Estimates for ideal, clean interfaces

P4/mmm MnPt(101) with a Fm-3m YSe(100) overlayer was studied in surrogate r²SCAN+rVV10, where its interfacial work of separation equals 1.98 J m-2.
P-62m SrAs(10-10) with a P4/nmm AcOBr(001) overlayer was studied in surrogate r²SCAN+rVV10, where its interfacial work of separation equals 0.28 J m-2.
I-42m Ag2ZnSnS4(110) on P21/c HfO2(111) was studied in surrogate r²SCAN+rVV10, where its interfacial work of separation equals 0.83 J m-2.
Within surrogate r²SCAN+rVV10, Fm-3m RbCl(110) with a P6/mmm NbAu2(10-11) overlayer (remark: this method failed a lab check: work of separation) is found to have an interfacial work of separation of 0.68 J m-2.